Surrogate-model predictions

## cubic AuZn(111) grown on face-centered cubic Au(100)
ML-predicted r2SCAN+rVV10 results
work per unit area to separate the interface into two free surfaces: 2.4 J/m2

## Rh(001)–Si-ended RuSi(111) interface
ML-predicted r2SCAN+rVV10 results
remark: this method has passed no lab check, and failed one on pairs that react
reversible work per unit area to separate the interface into two free surfaces: 4.88 J/m2

## tetragonal CoPt(001) grown on rhombohedral Ti<sub>2</sub>O<sub>3</sub>(0001)
ML-predicted r2SCAN+rVV10 results
work per unit area to separate the interface into two free surfaces: 2.58 J/m2

## Pm-3m PdCu3(100) on Fm-3m Cu(110)
ML-predicted r2SCAN+rVV10 results
work per unit area to separate the interface into two free surfaces: 3.28 J/m2

## B1 LiF(100) grown on orthorhombic PtGeSe(100)
ML-predicted r2SCAN+rVV10 results
work per unit area to separate the interface into two free surfaces: 0.38 J/m2

## L12-ordered CuAu<sub>3</sub>(100) grown on cubic CdS(100)
ML-predicted r2SCAN+rVV10 results
remark: this method failed a lab check: work of separation
work per unit area to separate the interface into two free surfaces: 1.75 J/m2

## R-3 Mo3Te4(10-11) on Pbcn Mo2C(010)
ML-predicted r2SCAN+rVV10 results
work per unit area to separate the interface into two free surfaces: 2.28 J/m2

## antifluorite Rh<sub>2</sub>P(111) grown on zircon-type ZrSiO<sub>4</sub>(100)
ML-predicted r2SCAN+rVV10 results
remark: this method failed a lab check: work of separation
work per unit area to separate the interface into two free surfaces: 0.78 J/m2